Estimates from a network trained on simulations for known or invented materials (not first-principles results)

1. Zn2SnSiP4 in I-4: ML-r2SCAN shifted to the HSE06 gap E_onset (direct absorption, α = 10/μm) 2.90 eV